Estimates from a network trained on simulations:

[ML-r²SCAN+rVV10] C18H28N4O2S2Si (#2): ΔHf = -0.18 eV atom⁻¹
[ML-DFT-r2SCAN] solid solution of palladium in ruthenium at a temperature of 550 K: intergranular segregation free energy = -0.39 eV
[ML-r²SCAN+rVV10] a-Zr19.9Al10.5Zn3.3Sn2.5O63.8 (remark: a learned potential made the glass): elastic modulus (E) = 139 GPa
[ML-HSE06 + spin-orbit coupling] In0.75Al0.25P0.9375Sb0.0625–InAs1−xPx (x = 0.4375) heterointerface, pseudomorphic on In0.4375Ga0.5625As(001) (remark: this method failed a lab check): conduction-band edge of the second layer above that of the first layer = -0.55 eV